Estimates, from a fitted model

For each compound: ML-estimated bulk modulus B [GPa]; ML-estimated mean atomic volume [Å³]; ML-estimated Young's modulus E [gigapascals]; ML-estimated melting point [K]; ML-estimated Debye θ [K]
AlLa6GeC4, 71 23 97 1761 280
Fe0.01Cu0.99S, 79 16.9 61 1082 280
Al3SrBr11, 10.9 34 13.4 487 130
MoPtSr2O6, 146 12.9 123 1884 340
FeAs2O4, 47.0 14.3 56 929 310
Ga2Cd3S6, 52 23 52 1273 230
WCrErO6, 167 11.4 224 2072 470
Cu2.048Au0.91Pt0.39Sn0.652, 137 14.8 115 1044 230
CSnTa2, 205 15.4 222 2332 300
K2CaO5Te, 69 15.3 98 1608 410
Pm-3m Cu2.55Ni0.45N0.98O0.05, 129 12.4 115 1295 310
PtNd4Br, 49.8 29 51 1364 170
Fe2.925Ca0.081Mg0.0656Mn0.0035Al1.9Si3O12, 178 9.6 235 1728 710
BaSGe4, 41.7 25 60 1057 250
LiNiF3, 83 10.0 110 1261 520
Pd0.36Ru0.64, 259 13.9 332 1961 440
P4/nmm CaBaAsF, 43.8 26 62 1593 270
Cu2TiH2Cl2O12, 36.6 11.6 55 713 350
AlGdP, 79 21 115 1834 330
SrF2O6, 29.1 14.2 32.6 570 270
P-421m MgNa2P2O7, 57 12.4 72 1166 490
Sr0.1Ca0.9Mg2In2N4, 114 13.7 168 1640 460
Cs4PdBr6, 12.8 39 15.1 760 110
Zn3Ti4CaO12, 198 10.4 247 1752 610
Cr2Rb9F15, 35.9 18.7 42.5 1110 270
C2/m NiBi2S4, 42.5 22 55 1066 210
Fe3P0.55S0.45, 152 11.9 169 1328 370
CaFe4As12, 120 16.9 182 1297 400
Rh3C, 266 12.0 244 1648 380
Zn0.9Mn0.1Se, 64 23 68 1543 260
Pb2Lu2O7, 168 13.2 192 1822 350
P-1 CdCa2S0.92Se0.08O6, 84 13.3 88 1573 390